Within ML-DFT (r2SCAN), crystalline Re3W on amorphous HfO2 (remark: a learned potential made the glass; this method failed a lab check) is found to have an effective gate work function φ_m,eff of 4.26 eV.